{"formula": "Pb2GdSbO6", "sg": "R-3", "xc": "ML-r²SCAN", "remark": "without LO-TO splitting", "ω_max(Γ) [cm-1]": 715}